Calculated results with some random noise added

{"compound": "polar orthorhombic HfO2", "system": "Al on Hf's site next to a vacancy of O", "method": "approximate HSE06", "binding energy, neutral complex from neutral partners [eV]": 3.23}
{"compound": "α-quartz SiO2", "system": "one C atom in place of a host Si atom with the Na interstitial as its nearest neighbour", "method": "approximate HSE06", "remark": "the host may rearrange around C_Si–Na_i(-1); C_Si–Na_i can rearrange into a lower defect", "ε(0/-1) above the valence band maximum [eV]": 6.22}
{"compound": "Hf0.5Zr0.5O2 in hafnia's polar orthorhombic form, with Hf and Zr in alternate (001) planes", "system": "complex of C in place of one O atom and W substituting for Hf", "method": "approximate HSE06", "remark": "some electrons of C_O–W_Hf(-4) may be the host's own", "binding energy (positive if they attract) (C_O(-2) + W_Hf(-2) → C_O–W_Hf(-4)) [eV]": 0.73}
{"compound": "3C-SiC", "system": "substitutional N on the C sublattice diffusing with a C vacancy, q = +1", "method": "approximate r2SCAN", "migration energy (in all three dimensions) [eV]": 3.7}
{"compound": "corundum (Al2O3)", "system": "zinc replacing an aluminum atom paired with the aluminum vacancy", "method": "approximate HSE06", "remark": "Zn_Al–v_Al can rearrange into a lower defect; v_Al can rearrange into a lower defect", "association energy for Zn_Al(-1) + v_Al(0) → Zn_Al–v_Al(-1) [eV]": 0.01}